{"compound": "MnSe2Sr2Te", "space_group": "Pnma", "system": "300 K", "method": "ML-r²SCAN+rVV10", "90% thermal conductivity accumulation frequency [cm⁻¹]": 96}
{"compound": "SrMnFe(AsO4)2", "space_group": "P-1", "system": "at 300 K", "method": "ML-r²SCAN+U", "90% thermal conductivity accumulation frequency [cm⁻¹]": 171}
{"compound": "Cr8InS16Zn3", "space_group": "R3m", "system": "300 K", "method": "ML-r2SCAN meta-GGA", "90% thermal conductivity accumulation frequency [cm⁻¹]": 137}
{"compound": "InGeS3", "space_group": "C2/m", "system": "at 300 K", "method": "ML-r²SCAN+rVV10", "90% thermal conductivity accumulation frequency [cm⁻¹]": 153}
{"compound": "CdLa3S7Sb", "space_group": "P63", "system": "300 K", "method": "ML-r2SCAN meta-GGA", "90% thermal conductivity accumulation frequency [cm⁻¹]": 89}
{"compound": "strontium lutetium oxide", "space_group": "Cmcm", "system": "300 K", "method": "ML-r2SCAN meta-GGA", "90% thermal conductivity accumulation frequency [cm⁻¹]": 171}
{"compound": "F7NbSr", "space_group": "P21/m", "system": "300 K", "method": "ML-r2SCAN meta-GGA", "90% thermal conductivity accumulation frequency [cm⁻¹]": 472}
{"compound": "Al2InP3", "space_group": "Imm2", "system": "300 K", "method": "ML-r2SCAN meta-GGA", "90% thermal conductivity accumulation frequency [cm⁻¹]": 156}
{"compound": "AlGeLaTe", "space_group": "P-3m1", "system": "300 K", "method": "ML-r2SCAN meta-GGA", "90% thermal conductivity accumulation frequency [cm⁻¹]": 99}
{"compound": "mercury chromium sulfide", "space_group": "Pmmn", "system": "300 K", "method": "ML-r2SCAN meta-GGA", "90% thermal conductivity accumulation frequency [cm⁻¹]": 209}
{"compound": "OSTi", "space_group": "P213", "system": "300 K", "method": "ML-r2SCAN meta-GGA", "90% thermal conductivity accumulation frequency [cm⁻¹]": 225}
{"compound": "LuAl3(BO3)4", "space_group": "R32", "system": "at 300 K", "method": "ML-r2SCAN meta-GGA", "90% thermal conductivity accumulation frequency [cm⁻¹]": 311}